| compound | space group | system | theory | remark | (0/−) defect level above the top of the valence band [eV] |
|---|---|---|---|---|---|
| Al2Cd2Cu4Si2Sn2Se15 | R3 | N on Se's site | ML-DD-RSH-CAM | further charges may be stable | 1.03 |
| Ca2LaNbO6 | Pc | Ca on La's site | ML-DD-RSH-CAM | further charges may be stable | 1.79 |
| YIn4N5 | Cmc21 | La on Y's site | ML-r2SCAN with HSE06 band edges | further charges may be stable | 2.09 |
| GaTe (gallium monotelluride) | P63/mmc | N substituting for Te (NTe) | ML-HSE06 | further charges may be stable | 0.06 |
| BeO (beryllium monoxide) | P63mc | Cl substituting for O (ClO) | ML-r2SCAN with HSE06 band edges | further charges may be stable | 8.00 |
| Y4Ti3O12 | P1 | Y monovacancy (VY) | ML-r2SCAN with HSE06 band edges | further charges may be stable | 1.56 |
| KMgB3O6 | C2221 | B interstitial (B_i) | ML-r2SCAN with HSE06 band edges | further charges may be stable | 4.98 |
| TeSe3O | P1 | F on O's site | ML-HSE06 | further charges may be stable | 1.14 |
| HfS2 (hafnium(IV) sulfide) | P-3m1 | O substituting for S (OS) | ML-r2SCAN+rVV10 with HSE06 band edges | further charges may be stable | 2.27 |
| Ag2CdGeS4 | Pmn21 | As substituting for S (AsS) | ML-r2SCAN with HSE06 band edges | further charges may be stable | 1.08 |
| LaCa2NbN4 | Pmn21 | N vacancy | ML-r2SCAN with HSE06 band edges | further charges may be stable | 3.07 |
| Ti3Ga4Ge3Te10Se9 | I4mm | N substituting for Se (NSe) | ML-r2SCAN+rVV10 with HSE06 band edges | further charges may be stable | 0.17 |
| Ga5As3S3 | Pmm2 | S vacancy | ML-HSE06 | further charges may be stable | 1.42 |
| Ge3TeO2 | P3m1 | Te monovacancy (VTe) | ML-r2SCAN+rVV10 with HSE06 band edges | further charges may be stable | 0.35 |
| ZnTiO3 (zinc metatitanate) | R-3 | H in an interstitial position (H_i) | ML-DD-RSH-CAM | further charges may be stable | 5.06 |
| KTeSe3 | P21/c | K monovacancy (VK) | ML-HSE06 | further charges may be stable | 0.04 |
| LiZrCoSi | F-43m | Zr monovacancy (VZr) | ML-r2SCAN with HSE06 band edges | further charges may be stable | 0.59 |
| Mn2Sc2S5 | Cmc21 | Sc monovacancy (VSc) | ML-r2SCAN with HSE06 band edges | further charges may be stable | 0.40 |
| BaCu6Ge2S8 | Pbcm | N on S's site | ML-r2SCAN with HSE06 band edges | further charges may be stable | 0.23 |
| CdGaSbSe | R3m | Si on Sb's site | ML-r2SCAN+rVV10 with HSE06 band edges | further charges may be stable | 0.01 |
| Sr6ZrTi2O12 | P21/m | Li substituting for Sr (LiSr) | ML-HSE06 | further charges may be stable | 0.70 |
| Tm3B5O12 | Pmna | In substituting for Tm (InTm) | ML-DD-RSH-CAM | further charges may be stable; 4f levels left out | 6.39 |
| Sc₄C₃ | I4̄3d, No. 220 | substitutional Eu on the Sc site | ML-DD-RSH-CAM | further charges may be stable | 0.38 |
| CaYAgSe2S | Cmcm | S antisite on the Ag site (SAg) | ML-r2SCAN+rVV10 with HSE06 band edges | further charges may be stable | 0.78 |